Approximate values from a learned model.

Compound, Space group, System, Method, Remark, Donor level (+/0) above E_v [eV]
La2SiO5, C2/c, N on O's site, ML-r2SCAN with HSE06 band edges, further charges may be stable, 1.3